formula; symmetry; theory; ionization potential [eV]
(11-1)-oriented MgBe7S8 surface; C2; ML-r²SCAN; 6.6